Calculated results with some random noise added

Within approximate HSE06, F on O's site in HfO2 (Pca21) is found to have a (+/−) level's depth below the conduction band minimum of 0.89 eV.